{"formula": "(11-1) Hf6N5 surface", "sg": "No. 12", "xc": "ML-PBEsol", "surface energy [J/m2]": 2.36}
{"formula": "amorphous Al55Hf45 oxynitride with 45% N", "xc": "ML-r2SCAN", "remark": "a learned potential made the glass", "static dielectric constant": 15.9}
{"formula": "La2Co3O9", "sg": "No. 21", "xc": "ML-r2SCAN", "predicted band gap [eV]": 0.16}
{"formula": "Tb2InCoO6", "sg": "No. 14", "xc": "ML-HSE06", "static dielectric constant": 16.7}
{"formula": "K2Ba2Pt", "sg": "No. 164", "xc": "ML-r2SCAN", "shear modulus [GPa]": 4.21}
{"formula": "6H-SiC (0001)/PdCoO2 interface", "xc": "ML-r2SCAN", "interface energy [J/m²]": -3.76}
{"formula": "(001) VNiP surface", "sg": "No. 62", "xc": "ML-r2SCAN", "surface energy [J/m2]": 2.19}
{"formula": "(101) GeO2 surface", "sg": "No. 62", "xc": "ML-r2SCAN+rVV10", "surface energy [J/m2]": 0.95}
{"formula": "TiO2 (110) [P42/mnm] on a SiO2 (101) [P41212] substrate", "xc": "ML-r2SCAN+rVV10", "remark": "this method failed a lab check", "work of separation [J/m²]": 1.95}
{"formula": "SrSn0.5Ti0.5O3/PbSn0.5Ti0.5O3 on Ba0.5Pb0.5TiO3(001)", "xc": "an ML model of a dielectric-dependent hybrid + spin-orbit coupling", "remark": "this method failed a lab check", "electron barrier from the first layer into the second [eV]": -0.89}
{"formula": "C5Ni2O8", "sg": "No. 71", "xc": "ML-r2SCAN+U", "shear modulus [GPa]": 27.9}
{"formula": "(201) Ac4SmN4 surface", "sg": "No. 12", "xc": "ML-r2SCAN", "work function [eV]": 2.47}
{"formula": "Rb2AcOsO6", "sg": "No. 225", "xc": "ML-r2SCAN", "predicted band gap [eV]": 0.00}
{"formula": "TlLi8Cu8Al15S32", "sg": "P-4", "xc": "ML-r2SCANh", "predicted band gap [eV]": 2.23}
{"formula": "Y4AsS3", "sg": "I4/mmm", "case": "(112) surface", "xc": "ML-r2SCAN", "adsorption energy of F by r2SCAN [eV]": -2.62}
{"formula": "FeV2O6", "sg": "R-3m", "xc": "ML-r2SCAN and HSE06", "static dielectric constant": 15.2}
{"formula": "Bi3PdGe2Sb3O18", "sg": "No. 149", "xc": "ML-r2SCAN+rVV10", "bulk modulus [GPa]": 156}
{"formula": "Sr3MgO4", "sg": "No. 47", "xc": "ML-r2SCAN", "mean electron effective mass [m_e]": 0.53}
{"formula": "a-Ge8Sb7Te9Se76", "xc": "ML-r2SCAN+rVV10", "remark": "a learned potential made the glass", "formation energy [eV/atom]": -0.02}
{"formula": "Ga2TaO3", "sg": "No. 162", "case": "neutral oxygen monovacancy (V_O), in the oxygen-rich limit", "xc": "ML-r2SCAN", "formation energy [eV]": 4.95}
{"formula": "(01-12) BaCaMg2Ga2 surface", "sg": "No. 164", "xc": "an ML model of the study of adsorption in HSE06 (starting from r2SCAN's structures)", "adsorption energy of OH by HSE06 [eV]": -1.86}
{"formula": "a-(SiO2)0.891(B2O3)0.036(WO3)0.073", "xc": "ML-r2SCAN with HSE06's shift", "remark": "a learned potential made the glass; this method failed a lab check", "predicted Tauc gap [eV]": 5.57}
{"formula": "cubic RbCl (100) on an orthorhombic Ag2O3 (010) substrate, fit 2", "xc": "ML-r2SCAN+rVV10", "remark": "this method failed a lab check", "work of separation [J/m²]": 0.65}
{"formula": "CoAl(110) on AlN(11−20) (wurtzite structure)", "xc": "ML-r2SCAN+rVV10", "remark": "this method failed a lab check", "work of separation [J/m²]": 2.12}
{"formula": "a-Ge45Si55", "xc": "ML-r2SCAN+rVV10", "remark": "a learned potential made the glass", "Young's modulus [GPa]": 95}
{"formula": "Fe46Co24Mg13P17 metallic glass", "xc": "ML-r2SCAN", "remark": "a learned potential made the glass", "formation energy [eV/atom]": -0.13}
{"formula": "cubic V (110)/trigonal PtS2 (0001) stack", "xc": "ML-r2SCAN+rVV10 with HSE06 band edges", "remark": "this method failed a lab check", "electron barrier [eV]": 0.74}
{"formula": "amorphous 64.7SnO2·19.8P2O5·15.6GeO2", "xc": "ML-r2SCAN+rVV10", "remark": "a learned potential made the glass", "formation energy [eV/atom]": -1.93}
{"formula": "a-SiO2/(Ce,Ti)Ox/a-HfO2 (Ce:Ti = 75:25 in the interlayer)", "xc": "ML-r2SCAN", "remark": "a learned potential made the glass; this method failed a lab check; the HfO2 is largely crystalline", "threshold shift [V]": -0.449}
{"formula": "SrSc6Mn15Ga5Cu2", "sg": "No. 71", "xc": "ML-r2SCAN", "formation energy [eV/atom]": -0.23}
{"formula": "(0001) Er2RhAs2 surface", "sg": "No. 194", "xc": "ML-r2SCAN", "surface energy [J/m2]": 1.28}
{"formula": "Ga2GeO", "sg": "No. 152", "xc": "ML-r2SCAN", "shear modulus [GPa]": 35.3}